Ni5Si2B (I4/mcm), (321) slab by ML-r²SCAN → surface energy 1.84 J/m2